However they are worded, all statements below give machine-learned estimates of the named method's results, not calculations or measurements. Some random noise has been added.

What does ML-HSE06 give for the binding energy (positive if they attract) (between neutral defects) of a Mg–C defect pair (Mg_Si–C_i) in diamond cubic elemental silicon? 2.2 eV.
With the ML-HSE06 functional, the Eb (energy cost of separating the pair) for neutral pair from neutral constituents for Ca incorporated on the Si sublattice adjacent to O incorporated on the Ge sublattice in zinc blende Si0.5Ge0.5 (an ordered alloy) works out to about 3.4 eV.
The value we adopt for the ML-HSE06 interstitial trapping energy of C at an interstitial site attached to a vacancy whose nearest neighbours include one Al in α-Ge (remark: all defects neutral) is 4.9 eV.
With ML-r2SCAN, the bulk-to-interface segregation energy for a single O interstitial placed at the a-Al₂Ti₂O₇-on-Si(001) interface (remark: an idealized interface; a learned potential made the glass) is -1.18 eV.
